Machine-learned estimates follow: all values approximate what the named method would give, and none is a calculation or measurement. Some random noise has been added.

For the RuAl(110)/WC-ended W2C(110) (ζ-Fe2N structure) interface after the addition of 11.3 Ti atoms per square nanometre (remark: this method has passed no lab check, and failed one on pairs that react), the ML-r2SCAN+rVV10 relaxed separation energy per unit area is about 4.74 J/m2.
Turning to Sn(100) on ZnWO4(010) (wolframite structure) with 0.60 ML of B trapped beneath the film (remark: not checked against measurements), the ML-r2SCAN film-substrate work of separation (including relaxation, with the impurity remaining on the surface where it is more stable) amounts to about 0.57 J/m².
For the Cd(0001)-on-CoSi(110) (FeSi structure) interface carrying N at a dose of 4.9e14 cm^-2 (remark: this method has passed no lab check, and failed one on pairs that react), we find the ML-r2SCAN+rVV10 work of separation (relaxed separated slabs minus the joined interface, per unit area, with the impurity on its preferred side) to be 1.2 J/m2.
Q: What is the ML-r2SCAN+rVV10 film-substrate work of separation (including relaxation, with the impurity remaining on the surface where it is more stable) for Pd(111) on VB(111) (CrB structure) with 0.38 ML of Zr between them (remark: this method has passed no lab check, and failed one on pairs that react)? A: 3.47 J/m2.
